Compound & Symmetry & Theory & Birefringence at long wavelengths \\
\hline
PbSe3 & P21212, #18 & ML-r2SCAN+rVV10 shifted to the HSE06 gap & 0.56 \\
NaK2I2Cl & Cmc21, #36 & ML-r2SCAN+rVV10 shifted to the HSE06 gap & 0.0096 \\
C12H14N2Ru3S3 & P-1 & ML-r2SCAN+rVV10 shifted to the HSE06 gap & 0.34 \\
Na2LaMoO4(AsO4) & Ibca & ML-r2SCAN shifted to the HSE06 gap & 0.045 \\
Sr2SbCrO6 & C2/m & ML-r2SCAN+U shifted to the HSE06 gap & 0.0120 \\
Cs2WBr4F2 & C2/m, #12 & ML-r2SCAN+U shifted to the HSE06 gap & 0.135 \\
WSn2O6 & P42/mnm & ML-r2SCAN+U shifted to the HSE06 gap & 0.155 \\
CoPaTcO6 & P-31c & ML-r2SCAN+U shifted to the HSE06 gap & 0.110 \\
SnNPo & P21/c & ML-r2SCAN+rVV10 shifted to the HSE06 gap & 1.37 \\
Mn2BrF3 & P-3m1, #164 & ML-r2SCAN+U+rVV10 shifted to the HSE06 gap & 0.039 \\
Na3AlCr2P6 & C2/m, #12 & ML-r2SCAN shifted to the HSE06 gap & 0.80 \\
N7H6O2S5 & P21, #4 & ML-r2SCAN+rVV10 shifted to the HSE06 gap & 0.35 \\